Sr24Hf3SiO32 (Pm-3m) by ML-r2SCAN shifted to the HSE06 gap -> direct absorption at 589 nm 0.0 per μm
MnClF (#33) by ML-DFT-r2SCAN -> density 3.39 g/cm³
La$_{3}$RhInP$_{4}$ (#10) by ML-DFT-r2SCAN -> volume 24.4 Å³ per atom
Y$_{2}$Ta$_{2}$Nb$_{3}$Ga$_{6}$ (#189) by ML-DFT-r2SCAN -> colour CIELAB (L*) 76.8
CeYNiGa (R3m) by ML-r2SCAN+rVV10 -> hydrostatic bulk modulus 59 GPa
La3Fe6Ni7Ge4 (Fmm2) by ML-DFT-r2SCAN -> interband ε2 (5 eV) 7.81
NiAl(110) deposited on ZnF$_{2}$(110) by ML-r2SCAN+rVV10 (remark: this method failed a lab check) -> contact angle 129 degrees
non-crystalline Si-Fe-Hf (21 at.% Fe and 13 at.% Hf, balance Si) by ML-DFT-r2SCAN (remark: a learned potential made the glass) -> mean coordination 9.6
RhPS (#198), arsenic dopant on a sulfur site by ML-r2SCAN with HSE06 band edges (remark: further charges may be stable) -> transition level below conduction band (0/-1) 2.06 eV
PtIn$_{5}$Ga$_{2}$ (#55) by ML-DFT-r2SCAN -> width of hyperbolic range 0.000 eV
BaTa$_{2}$Mo$_{7}$N$_{7}$ (#12) by ML-DFT-r2SCAN -> permittivity at 633 nm (ε2) 19.6
Mg$_{2}$CuO$_{4}$ (#74) by ML-DFT-r2SCAN -> r2SCAN gap without the coupling 0.41 eV